Surrogate-model predictions

## LaSn₃(111)/NbAs₂(201̄) interface
ML-predicted r²SCAN+rVV10 results
ideal work of separation: 1.63 J m-2

## Rh(001) on a CaMoO₄(112) (scheelite structure) substrate
ML-predicted r²SCAN+rVV10 results
remark: this method failed a lab check: a work of adhesion's change between two substrates
ideal work of separation: 1.08 J m-2

## Bi(011̄2)/Co₂Si(001) interface
ML-predicted r²SCAN+rVV10 results
ideal work of separation: 1.99 J m-2

## RbAlF₄(001)/Y₂Ti₂O₇(100) interface
ML-predicted r²SCAN+rVV10 results
ideal work of separation: 0.23 J m-2

## Fm-3m HoN(100) on F-43m InP(110)
ML-predicted r²SCAN+rVV10 results
ideal work of separation: 0.66 J m-2

## Zr(0001) on Mg-ended MgB2(0001) (aluminium diboride structure)
ML-predicted r²SCAN+rVV10 results
remark: this method has passed no lab check, and failed one on pairs that react
ideal work of separation: 2.61 J m-2

## Gd₂BiO₂(001)/ScAs(100) interface
ML-predicted r²SCAN+rVV10 results
ideal work of separation: 1.66 J m-2

## Im-3m Na(110) on I41/amd Sn(110)
ML-predicted r²SCAN+rVV10 results
ideal work of separation: 1.03 J m-2

## CuSbS₂(001)/OsAs₂(010) interface
ML-predicted r²SCAN+rVV10 results
ideal work of separation: 0.88 J m-2

## Li(100)/BaSe(100) interface
ML-predicted r²SCAN+rVV10 results
remark: this method failed a lab check: work of separation
ideal work of separation: 0.48 J m-2

## PtSi(101)/Pd(100) interface
ML-predicted r²SCAN+rVV10 results
ideal work of separation: 3.66 J m-2

## TmTl(111)/ZrB₂(101̄1) interface
ML-predicted r²SCAN+rVV10 results
ideal work of separation: 2.51 J m-2

## I4/m Ti5Se4(100) on Pm-3m ScF3(110)
ML-predicted r²SCAN+rVV10 results
remark: this method failed a lab check: work of separation
ideal work of separation: 0.76 J m-2

## Ta₂B(101)/TbTe(100) interface
ML-predicted r²SCAN+rVV10 results
ideal work of separation: 2.02 J m-2

## RbSmSe₂(101̄4)/SiO₂(101) (I4̄2d) interface
ML-predicted r²SCAN+rVV10 results
ideal work of separation: 1.67 J m-2

## Ru(101̄0)/InP(110) interface
ML-predicted r²SCAN+rVV10 results
remark: this method failed a lab check: work of separation
ideal work of separation: 2.95 J m-2